TiPdGe/ZnO(000-1) Schottky contact
functional: ML-DFT-r2SCAN
interface energy: -1.9 J/m²

Mg2ZnO3 in Cmc21
functional: ML-HSE06 with spin-orbit coupling where it matters, over all directions
mean electron mass: 0.3 electron masses

1L HfSe2 on a Zn(10-10) electrode
functional: ML-r2SCAN+rVV10 with HSE06 band edges
remark: this method failed a lab check
electron barrier: 0.2 eV

CrCd2MoO8 in P-1
functional: ML-r2SCAN+rVV10
shear modulus: 23 GPa

Zr7Si2SnTe4 in C2
functional: ML-DFT-PBEsol
resistivity at 300 K: 44 μΩ cm

1L HfSe2 on a Pt(100) electrode
functional: ML-r2SCAN+rVV10
unrelaxed work of separation: 1.5 J/m²

Sr3CoN3 in P6_3/m
functional: ML-DFT-r2SCAN
bulk modulus: 67 GPa

WP2/Ge(110) Schottky contact
functional: ML-DFT-r2SCAN
interface energy: 1.4 J/m²

1L ZrSe3 on a TiTe2 electrode
functional: ML-r2SCAN+rVV10 with HSE06 band edges
remark: this method failed a lab check
electron barrier: 0.5 eV

InAs0.4375P0.5625/ZnSe0.875Te0.125 on GaSb(001)
functional: ML-HSE06+SOC
remark: this method failed a lab check
hole barrier from the first layer into the second: 0.2 eV

Sc5Sn3/diamond(100) Schottky contact
functional: ML-r2SCAN with HSE06 band edges
remark: this method failed a lab check
electron barrier: 4.0 eV

Pd/Ge(100) Schottky contact
functional: ML-r2SCAN with HSE06 band edges
remark: this method failed a lab check
electron barrier: 0.6 eV

YBeGeO4(OH) in P2_1/c
functional: ML-DFT-HSE06
predicted band gap: 6.0 eV

Pr6Si4S17 in Aem2, (010) surface plane
functional: ML-r2SCAN+rVV10
remark: 4f levels left out
ionization potential: 5.9 eV

GdZr2Y in P4/mmm, (001) surface plane
functional: ML-RPBE
adsorption energy of COOH by RPBE: -2.5 eV

Ba3Sr2At2I5Cl3 in P4/nmm
functional: ML-DFT-HSE06
electronic permittivity: 3.7